Crystal	Symmetry	System	Functional	Remark	Charge-state transition level (0/-) referenced to the VBM [eV]
SrCaSe2	R-3m	Sr monovacancy	ML-DD-RSH-CAM	further charges may be stable	0.82
Ag2MgGeO4	I-4	Ga replacing Mg	ML-r²SCAN with HSE06 band edges	further charges may be stable	2.35
LaAs2O6(TaO3)	Pbcm	As on the La site	ML-HSE06	further charges may be stable	3.70
InBi2S4Cl	C2/m	Rh replacing In	ML-r²SCAN+rVV10 with HSE06 band edges	further charges may be stable	1.75
Ti4Sn2Pt3Se6O12	P-1	Ti on the Pt site	ML-DD-RSH-CAM	further charges may be stable	1.22
Li2CaGeO4	I-42m	F replacing O	ML-HSE06	further charges may be stable	4.53
Zr3TiO8	I-42m	Zr monovacancy	ML-r²SCAN with HSE06 band edges	further charges may be stable	1.71
Bi2Si3O9	P6_3/m	Sn replacing Bi	ML-r²SCAN with HSE06 band edges	further charges may be stable	2.35
CaNiCo2O6	Cmcm	O monovacancy	ML-r²SCAN with HSE06 band edges	further charges may be stable	1.96
AgAlO2	Pna21	N on O's site	ML-r²SCAN with HSE06 band edges	further charges may be stable	2.05
CaMg(CO3)2	R-3c	Zr replacing Mg	ML-HSE06	further charges may be stable	6.15
Na8Ti11O26	Pbca	Fe replacing Ti	ML-r²SCAN+rVV10 with HSE06 band edges	further charges may be stable	2.01
Li4PdZrO6	C2	Zr on the O site	ML-DD-RSH-CAM	further charges may be stable	3.50
TlLu2CuS4	I-4	Cu on the Tl site	ML-r²SCAN with HSE06 band edges	further charges may be stable	1.82
AuAsS	Pca2_1	Cl replacing S	ML-r²SCAN+rVV10 with HSE06 band edges	further charges may be stable	0.62
Ca2Ta2O7	C2/m	C replacing O	ML-HSE06	further charges may be stable	3.43
RaSrP2O7	P-1	Li replacing Sr	ML-r²SCAN with HSE06 band edges	further charges may be stable	1.76
SnMoSe2S2	P-6m2	Se monovacancy	ML-DD-RSH-CAM	further charges may be stable	0.90
Rb2GeSe3	P-1	Rb monovacancy	ML-r²SCAN+rVV10 with HSE06 band edges	further charges may be stable	0.91
Se	P3_121	H interstitial	ML-DD-RSH-CAM	further charges may be stable	1.03
Cu2HfTe2Se	C2/m	H interstitial	ML-r²SCAN with HSE06 band edges	further charges may be stable	0.31
ZnBe4PoTe4	R3m	Po on the Te site	ML-HSE06	further charges may be stable	1.75
GeO2	Fdd2	C replacing O	ML-HSE06	further charges may be stable	4.43
AgGaTeSe	Cc	Sb replacing Te	ML-HSE06	further charges may be stable	0.44